According to ML-r2SCAN+rVV10, non-crystalline TiO2–Y2O3–SiO2 (82.8 mol% TiO2, 7.5 mol% Y2O3, 9.7 mol% SiO2) (remark: a learned potential made the glass) has a tensile modulus of 117 GPa.